Output of a DFT surrogate for real and hypothetical materials

At the ML model of a learned potential level, amorphous Si33As21S46 shows a density of 2.22 g/cm³. At the ML-DFT (r2SCAN) level, a crystalline Pt3ReN4/a-SiO2 gate stack (remark: a learned potential made the glass; this method failed a lab check) shows an effective work function of 4.81 eV.